Estimates from a network trained on simulations for real and hypothetical materials:

ML-r²SCAN+rVV10 run on Sr2Sn (space group Pnma), (001) surface finished: ionization energy = 2.58 eV